Estimates for ideal, clean interfaces

- Pd2B (010)/Ca2Si (100): surrogate r2SCAN+rVV10 (remark: this method failed a lab check: work of separation) work per unit area to separate the interface into two free surfaces 2.2 J m⁻²